amorphous Te-S-As-Se (35 at.% S, 15 at.% As and 9 at.% Se, balance Te) / ML-r2SCAN+rVV10 (remark: a learned potential made the glass) / Young's modulus 16.7 GPa